ML-DFT-HSE06 predicts that the (100) face of CaGaSbO5 (No. 15) (from the bulk band edges) has an E_vac − E_VBM of 8.02 eV.
ML-DFT-r2SCAN predicts that a-SrN (atomic ratio Sr:N = 55:45, mass density 2.467 g cm⁻³) (remark: a learned potential made the glass) has a static dielectric constant ε_0 of 15.4.
ML-r2SCANh gives CaCdSe2 (No. 194) an E_form of -1.48 eV/atom.
ML-r2SCAN+rVV10 gives a-Zr29.8Pb5.3O64.9 (remark: a learned potential made the glass) a modulus of elasticity in tension of 113 GPa.